Machine-learning estimates, not calculations

| Formula | Symmetry | System | Method | Result |
|---|---|---|---|---|
| germanium | - | Te atom occupying a Ge site paired with interstitial K | ML-predicted HSE06 | equilibrium binding energy at the valence band's top -0.5 eV |
| Hf0.5Zr0.5O2 in hafnia's polar orthorhombic form, with Hf and Zr in alternate (001) planes | - | Y on Hf's site next to a vacancy of Zr | estimated HSE06 | reaction energy gain for Y_Hf(-1) + v_Zr(-4) → Y_Hf–v_Zr(-5) -0.41 eV |
| bixbyite In2O3 | - | one Cl atom in an interstitial position directly beside a single Ni atom replacing In | ML-estimated HSE06 | complex binding energy with E_F at mid-gap 0.96 eV |
| alpha-Al2O3 | R-3c | Te_O substitution beside a Te atom occupying an O site | ML-predicted HSE06 | binding energy (positive if they attract) (Te_O(+1) + Te_O(+1) → Te_O–Te_O(+2)) 1.45 eV |
| polar orthorhombic HfO2 | - | La on Hf's site next to interstitial Ni | ML-predicted HSE06 | fixed-charge binding energy for La_Hf(-1) + Ni_i(+3) → La_Hf–Ni_i(+2) 0.82 eV |
| cuprite Cu2O | - | 1NN complex of a single Sc atom replacing Cu with the Ta_Cu substitutional defect | surrogate HSE06 | binding energy for all-neutral constituents 0.04 eV |
| rutile SnO2 | P42/mnm | H_i defect in the first coordination shell of Cl substituting for O | estimated HSE06 | binding energy (positive if they attract) (between neutral defects) -0.26 eV |
| bulk 2H-MoS2 | - | nearest-neighbour configuration of W occupying one Mo site and W occupying one Mo site | ML-HSE06 | binding energy with the Fermi level at the conduction band's bottom -0.17 eV |
| diamond cubic Si | Fd-3m | nearest-neighbor pair of a Cl_i interstitial and Ag in place of one Si atom | ML-estimated HSE06 | complex binding energy for total charge 0 1.28 eV |
| 4H-SiC | P63mc | Be on Si's site next to vanadium (V, which isn't a vacancy) on Si's site | estimated HSE06 | binding energy for neutral pair from neutral constituents (energy cost of separating the pair) 1.45 eV |
| zinc-blende GaAs | - | Mn_Ga-P_As pair | surrogate HSE06 | binding energy when E_F lies at the conduction band's bottom 0.17 eV |
| α-SnO | P4/nmm | Si_Sn-Na_i pair | surrogate HSE06 | binding energy in the neutral charge state 0.2 eV |
| C | Fd-3m | Be on C's site next to interstitial O | ML-HSE06 | binding energy (Fermi level at mid-gap) 1.94 eV |
| zinc-blende GaP | - | Te on P's site next to interstitial Cl | ML-estimated HSE06 | binding energy, neutral complex from neutral partners 1.61 eV |
| β-Ga2O3 | - | Ti-on-Ga substitution and the Ga_i defect side by side | ML-HSE06 | binding energy with pair and constituents neutral 0.29 eV |
| InGaZnO4 | P2/m | Cd_In substitutional defect next to a single O vacancy, an ordered alloy | estimated HSE06 | binding energy at E_F = the conduction band's bottom 0.34 eV |
| wurtzite AlN | - | Na atom occupying an Al site next to O at a N site | ML-estimated HSE06 | defect-pair binding energy for Na_Al(-2) + O_N(+1) → Na_Al–O_N(-1) 2.22 eV |
| zinc-blende BAs | - | Be_B-Mg_B complex | ML-HSE06 | defect-pair binding energy for Be_B(-1) + Mg_B(-1) + 2 h⁺ → Be_B–Mg_B(0) 0.18 eV |
| bixbyite Y2O3 | - | vacancy on the O site beside Sr replacing an Y atom | surrogate HSE06 | energy lowering upon pairing, Sr_Y(-1) + v_O(+1) → Sr_Y–v_O(0) 0.51 eV |
| rutile GeO2 | - | Cr interstitial and a single As atom replacing Ge side by side | ML-predicted HSE06 | E_B (neutral) 1.15 eV |
| quartz (SiO2) | P3221 | Br on O's site next to P on Si's site | ML-HSE06 | fixed-charge binding energy for Br_O(-1) + P_Si(-1) → Br_O–P_Si(-2) 0.76 eV |
| zinc-blende AlAs | - | V_As defect as a nearest neighbour of K at an interstitial site | ML-predicted HSE06 | reaction energy gain for v_As(+1) + K_i(+1) → v_As–K_i(+2) 0.34 eV |
| rock-salt MgO | - | K atom at an interstitial site paired with interstitial Na | surrogate HSE06 | binding energy (positive if they attract) (K_i(+1) + Na_i(+1) + 2 e⁻ → K_i–Na_i(0)) -0.09 eV |
| bulk 2H-WSe2 | - | Zr at a W site paired with substitutional Zr on the W sublattice | ML-predicted HSE06 | energy gain upon Zr_W(-1) + Zr_W(-1) → Zr_W–Zr_W(-2) 0.07 eV |